Compound & Space group & Case & Method & Remark & Result \\
\hline
SnSe2 & P-3m1 & interstitial H & ML-r²SCAN+rVV10 with HSE06 band edges & further charges may be stable & donor level (+1/0) above E_v 1.28 eV \\
Mg6Al3Fe2B7 & Pmm2 & (001) surface & ML-DFT-r2SCAN & - & surface energy γ 0.91 J/m² \\
trigonal SrGeWO6 & P312, #149 & - & ML-DFT-HSE06 & - & optical dielectric constant 3.65 \\
(021)-oriented monoclinic Be8Cd8OTe3Se12 surface & C2, #5 & - & ML-DFT-r2SCAN & - & surface energy γ 0.38 J/m² \\
Pb2ZrS4 & Pbam & - & ML-r²SCAN+rVV10 & - & m_e* 0.74 m₀ \\
Pm-3m Ca3SnO(110) on P63/mmc InGaO3(10-12) & - & - & ML-r²SCAN+rVV10 with HSE06 band edges & - & valence band discontinuity ΔE_v (positive if higher in Ca3SnO) 4.15 eV \\
TaB2 on H-terminated diamond(111) & - & - & ML-DFT-r2SCAN & - & interface energy E_int 1.08 J/m² \\
(11-20)-oriented hexagonal TmFe3Si2 surface & P6/mmm, #191 & - & ML-DFT-r2SCAN & - & workfunction 3.86 eV \\
Rb2Mg2As3 & R-3m & - & ML-rev-vdW-DF2 & - & estimated band gap E_g 0.00 eV \\
hexagonal Nb2AlC (0001)/cubic ZnF2 (110) stack, coincidence cell 2 & - & - & ML-r²SCAN+rVV10 with HSE06 band edges & this method failed a lab check & electron Schottky barrier 0.86 eV \\
AgHg2AlS4 & I-42m & (101) surface, from the bulk band edges & ML-DFT-HSE06 & - & E_vac − E_VBM 6.57 eV \\
(010)-oriented orthorhombic Na3Li3As2 surface & Cmce, #64 & - & ML-DFT-r2SCAN & - & surface energy γ 0.39 J/m² \\
Pm-3m YB6(110) on P-4m2 AlGaAs2(100) [zincblende (110)] & - & - & ML-r²SCAN+rVV10 with HSE06 band edges & this method failed a lab check & electron Schottky barrier 0.96 eV \\
ZrW2O8 & C2/c & - & ML-DFT-r2SCAN & - & ε(0) 13.4 \\
IrSbTe & P213 & (100) surface & an ML model of the study of adsorption in HSE06 (starting from r²SCAN+rVV10's structures) & - & ΔE_ads(CO) at the HSE06 level -1.90 eV \\
KTaxNb1−xO3 (x = 0.5)/Ba0.5Sr0.5Zr0.25Ti0.75O3 heterojunction, coherently strained to (001)-oriented SrSnO3 & - & - & an ML model of a dielectric-dependent hybrid+SOC & this method failed a lab check & conduction band discontinuity ΔE_c (positive if higher in Ba0.5Sr0.5Zr0.25Ti0.75O3) 0.30 eV \\